Estimated by a model fitted to DFT

α-Al2O3 [R-3c], 1NN complex of the Be-on-Al substitution with Cl occupying one O site
functional: ML-HSE06
remark: shallow levels aren't counted
ε(+2/+1) measured down from the conduction band edge: 7.32 eV

wurtzite ZnO [P63mc], interstitial Mn atom and one Li atom in place of a host Zn atom side by side
functional: ML-predicted HSE06
remark: shallow levels aren't counted
distance of the +1/0 level below the conduction band: 0.31 eV